Machine-learning estimates, not calculations

RuAl (110)/NiSi2 (111) (fluorite type) interface | surrogate r2SCAN+rVV10 (remark: this method has passed no lab check, and failed one on pairs that react) | work of separation 3.55 J/m^2